| compound | space group | system | theory | remark | result |
|---|---|---|---|---|---|
| amorphous Al43Si42Sr15 oxynitride with 21% N | - | - | ML-r²SCAN | a learned potential made the glass | predicted gap with tail states 3.5 eV |
| Ca3La2Ag3SbF18 | P3, No. 143 | - | ML-r²SCAN | - | static permittivity 16 |
| ZnAs2O4 | P21/c | N on O's site | ML-HSE | further charges may be stable | transition level above valence band (0/-1) 1.7 eV |
| bilayer CoAsS3 | - | - | ML-r2SCAN+rVV10 | this method failed a lab check | work of separation 0.35 J/m² |
| LiHf2(AsO4)3 | R-3c, No. 167 | vacancy on the lithium sublattice (VLi) | ML-r2SCAN with HSE06 band edges | further charges may be stable | transition level above valence band (0/-1) 1.3 eV |
| LaTiIrAu3 | P6/mmm, No. 191 | - | ML-r²SCAN | - | plasma frequency 3.3 eV |
| Y4SiPTe2 | P2/m, No. 10 | - | ML-r2SCAN+rVV10 | - | plasma frequency 3.5 eV |
| P-3m1 SrMg2Sb2(0001) on P-31m CaSb2O6(10-11) | - | - | ML-r2SCAN+rVV10 with HSE06 band edges | - | valence offset (film less substrate) 4.1 eV |
| InP(100) (F-43m) covered by BeO(10-10) (P63mc), fit 2 | - | - | ML-r2SCAN+rVV10 with HSE06 band edges | - | valence offset (film less substrate) -3.7 eV |
| Bi2GeO5 | Pnma, No. 62 | - | ML-HSE | - | predicted band gap 3.5 eV |
| Ta0.73Zr0.13B0.14 metallic glass | - | - | ML-r²SCAN | a learned potential made the glass | density 14.0 g/cm³ |
| Zr6Be2ZnAs3 | Amm2, No. 38 | - | ML-r²SCAN | - | energy of formation -0.9 eV/atom |
| BaY2O4 | Pnma | (001) surface | an ML model of the study of adsorption in HSE06 (starting from r2SCAN's structures) | - | adsorption energy of NH3 by HSE06 -0.8 eV |
| CrAlSe3 | P42212, No. 94 | vacancy on the aluminum sublattice (VAl), in the growth that favours it most | ML-r2SCAN+rVV10 with HSE06 band edges | further charges may be stable | formation energy with Fermi level in mid gap 1.6 eV |
| Sc2Mo7C9 | P63mc, No. 186 | - | ML-r²SCAN | - | phonon-limited resistivity at 300 K 94 μΩ cm |
| MoF4 | P1, No. 1 | - | ML-r2SCAN+U | - | hole mass 13 m_e |
| Ni3Ge on top of 3C-SiC(001) | - | - | ML-r²SCAN | - | interface energy 1.4 J/m² |
| Ta2Ti14AuC7S13 | P3m1, No. 156 | - | ML-r²SCAN | - | phonon-limited resistivity at 300 K 76 μΩ cm |
| Sr2MnSb2 | Pnma, No. 62 | temperature: 300 | ML-r2SCAN+rVV10 | - | mean lattice thermal conductivity with one isotope of each element at 300 K by the Boltzmann equation in r2SCAN 1.5 W/(m K) |
| a-Ge0.13P0.11Te0.56S0.2 | - | - | ML-r²SCAN | a learned potential made the glass | static dielectric constant 21 |
| Ti3Y electrode on Al2O3, with 2 interfacial O atoms per nm² | - | - | ML-r²SCAN | a learned potential made the glass | unrelaxed work of separation 3.7 J/m² |
| CaTb2S4 | Pnma, No. 62 | - | ML-r²SCAN | without LO-TO splitting | top optical phonon 339 cm-1 |
| (221)-oriented Pb2(CO3)Cl2 surface | P4/mbm, No. 127 | - | ML-r²SCAN | - | surface energy 0.3 J/m2 |
| a-HfMgSrOxNy (Hf:Mg:Sr = 84:11:5, O:N = 94:6) | - | - | ML-r2SCAN+rVV10 | a learned potential made the glass | formation energy -3.5 eV/atom |